Formula	Space group	Case	Theory	Remark	Result
Ca5PrAgPbSe8	P-1	at 300 K	ML-r2SCAN	-	isotopically pure lattice thermal conductivity 1.41 W/(m K)
NbNi3/β-Ga2O3(-201) metal-semiconductor junction	-	-	ML-r2SCAN	-	interface energy 0.79 J/m²
Pnma Pt3Ge2(001) on P42/mnm TiO2(100), fit 3	-	-	ML-r2SCAN+rVV10 with HSE06 band edges	this method failed a lab check	electron barrier 0.46 eV
Eu3SbH	Pm-3m	(310) surface plane	ML-PBEsol	-	work function 2.58 eV
K6Ba2HgTe6	P-3m1	-	ML-r2SCAN+rVV10	-	bulk modulus 19.9 GPa
Ta2PdSe4S2	C2/m	-	ML-r2SCAN+rVV10	-	shear modulus 23.3 GPa
InAs0.9375Sb0.0625/Hg0.25Zn0.375Mg0.375S0.0625Se0.9375 on InP(001)	-	-	ML-HSE06+SOC	this method failed a lab check	hole barrier from the first layer into the second 1.14 eV
Ga9Rh14	Pbam	-	ML-HSE06	-	predicted band gap 0.00 eV
Ta4ZnPd3	Pm-3m	-	ML-r2SCAN	-	phonon-limited resistivity at 300 K 24.9 μΩ cm
LiHoCdP2	P-3m1	(01-11) surface, from the bulk band edges	ML-r2SCAN	4f levels left out	ionization energy 4.02 eV
Ni(111) (Fm-3m) contact on LaLuO3(100) (Pnma)	-	-	ML-r2SCAN+rVV10 with HSE06 band edges	this method failed a lab check	electron barrier 3.03 eV
Sc2TiFeCo	C2/c	-	ML-r2SCAN	-	formation energy -0.10 eV per atom